Wherever a method is named below, the value is a machine-learned estimate of what it would give, not a calculation or measurement. Some random noise has been added.

For a substitutional P atom where LaPd3 (relaxed from COD 1523422) meets Si(001) (remark: an idealized interface), surrogate r2SCAN gives the segregation energy as about -1.08 eV.
In the surrogate r2SCAN+rVV10 description of an overlayer of CuAu(101) on Ta2C(01-11) (anti-CdI2 structure) with H at 3/4 monolayer coverage at the buried interface (remark: this method has passed no lab check, and failed one on pairs that react), the relaxed separation work is 1.88 J/m².
For a vacancy decorated with one Te and three C on adjacent substitutional sites in germanium, surrogate HSE06 gives the vacancy-dopant cluster binding energy (amount by which the neutral cluster lies below all its isolated neutral parts) as 3.4 eV.
We consider the nearest-neighbour configuration of a single Mg atom replacing W and a single Ag atom replacing W in monolayer WSe2, for which the surrogate HSE06 neutral-pair binding energy (positive when the pair is more stable than its separate neutral parts) is 1.2 eV.
Method: surrogate HSE06; property: neutral-interstitial binding energy; structure: a single AlV defect in germanium with the Co interstitial attached; value: 3.02 eV.
Going by surrogate HSE06, the binding energy (cost of moving the two defects far apart, all species neutral) for the 1NN complex of the V_B defect with Sr substituting for B in BN (P63/mmc) should be 3.6 eV.
The surrogate HSE06 data give the pair binding energy for a complex of a single P atom replacing Si and the Ba-on-N substitution at nearest-neighbour separation in Si2N2O (Cmc21) (remark: all defects neutral) as 4.7 eV.
The surrogate HSE06 prediction for the pair stabilization energy (energy saved by combining two neutral defects into a neutral complex) of a complex of As substituting for Ge and the Ni_i defect at nearest-neighbour separation in SiGe, ordered as zinc blende (the real alloy is random) is 0.5 eV.
For MoB(112) (α-MoB structure) coated with CuAu(101), with Ti at 3.9 atoms per nm² at the boundary (remark: not checked against measurements), the surrogate r2SCAN work of separation (relaxed, with the impurity staying on whichever surface gives the lower energy) is about 2.5 J/m².
Density functional theory with surrogate HSE06 puts the binding energy (drop in energy from two distant neutral defects to one neutral pair) for a complex of Si occupying one O site and the S_O substitutional defect at nearest-neighbour separation in θ-Al2O3 at about -1.6 eV.
System: the Cu(111)-on-rhombohedral MoB2-type MoB2(10-14) interface carrying Ti at a coverage of 0.42 ML (remark: not checked against measurements); functional: surrogate r2SCAN; work of separation: 2.7 J/m².
Within the surrogate r2SCAN approximation, the dopant segregation energy for Na at an interstitial site at the interface of NbC on Si(001) (remark: an idealized interface) takes the value -0.5 eV.
Checked the surrogate HSE06 pair binding energy (energy of the isolated neutral defects minus that of the neutral pair) for one Fe atom in an interstitial position immediately neighbouring a substitutional Ru atom in Ge (Fd-3m) and got about 1.5 eV.
We report the surrogate r2SCAN energy of segregation (dopant at the optimal interface site minus dopant in the semiconductor) for Sn at a site normally held by Ge in the interfacial region of amorphous HfO2/Ge(001) (remark: an idealized interface; a learned potential made the glass) as about -0.5 eV.
Question: For the vacancy-dopant cluster Te2Bi2V in germanium, what is the total binding energy (fully separated minus clustered, neutral charge states throughout) in surrogate HSE06? Answer: about 7.53 eV.
We report the surrogate r2SCAN+rVV10 relaxed work of separation for the Au(001)-on-rutile-type IrO2(100) interface carrying 9.4e14 atoms/cm² of Al (remark: this method has passed no lab check, and failed one on pairs that react) as 2.7 J/m².
For the CuAu(101)/Ti-ended TiB2(0001) (aluminium diboride structure) stack with 3.2e14 atoms/cm² of Mn between the layers (remark: not checked against measurements), the surrogate r2SCAN separation energy per unit area (after relaxation, impurity kept on the side that minimizes the energy) is 3.4 J/m².
